Estimated by a model fitted to DFT

formula & space group & case & theory & result \\
\hline
bixbyite Y2O3 & - & first-neighbour pair formed by Co at an interstitial site and a single K interstitial & ML-estimated HSE06 & binding energy with the Fermi level at mid-gap -0.16 eV \\
bixbyite In2O3 & - & S occupying one O site and one Hf atom in place of a host In atom side by side & ML-predicted HSE06 & reaction energy gain for Hf_In(+1) + S_O(+6) → Hf_In–S_O(+7) -1.72 eV \\
h-BN & - & S on N's site next to Sn on B's site & estimated HSE06 & equilibrium binding energy at mid-gap 0.62 eV \\
alpha-Al2O3 & - & nearest-neighbor pair of interstitial Al and Sc on the Al site & estimated HSE06 & binding energy (positive if they attract) (Fermi level at the valence band's top) 0.27 eV \\
beta-Si3N4 & - & Hf on Si's site next to interstitial Be & surrogate HSE06 & complex binding energy with E_F at the valence band's top 0.46 eV \\
HfZrO4 & Pc & substitutional Ga on the Hf site directly beside a single La atom replacing Zr, an ordered alloy & estimated HSE06 & binding energy for E_F pinned at the conduction band's bottom -0.14 eV \\
zinc-blende GaAs & - & interstitial H as a nearest neighbour of the P_As substitutional defect & estimated HSE06 & complex binding energy, P_As(0) + H_i(-1) → P_As–H_i(-1) 0.38 eV \\
diamond & - & Ga replacing a C atom beside Bi in place of one C atom & ML-HSE06 & binding energy of the neutral pair 3.39 eV \\
anatase (TiO2) & - & F substituting for O next to a Zn atom occupying a Ti site & ML-estimated HSE06 & binding energy (positive if they attract) (between neutral defects) 2.84 eV \\
wurtzite AlN & - & Al_N-B_Al complex & estimated HSE06 & complex binding energy, Al_N(-1) + B_Al(0) → Al_N–B_Al(-1) 1.96 eV \\
zinc-blende InP & - & Ga on P's site next to Si on In's site & ML-estimated HSE06 & binding energy (positive if they attract) (Fermi level at mid-gap) 0.68 eV \\
wurtzite GaN & P63mc & complex of Si at a N site and a H_i interstitial & ML-predicted HSE06 & binding energy for Si_N(0) + H_i(+1) → Si_N–H_i(+1) 0.65 eV \\
monoclinic HfO2 & - & Y_Hf substitution beside oxygen at a hafnium site & estimated HSE06 & binding energy (Fermi level at mid-gap) 0.58 eV \\
litharge-type SnO & - & nearest-neighbor pair of magnesium replacing a tin atom and a Li_Sn substitution & ML-HSE06 & complex binding energy for total charge -1 0.16 eV \\
3C-SiC & - & one P atom in place of a host Si atom with Ni substituting for Si as its nearest neighbour & ML-estimated HSE06 & pair binding energy (Ni_Si(-1) + P_Si(+1) → Ni_Si–P_Si(0)) 0.5 eV \\
B1 MgO & - & V_Mg-Mn_i complex & ML-estimated HSE06 & binding energy (positive if they attract) (Fermi level at mid-gap) 3.34 eV \\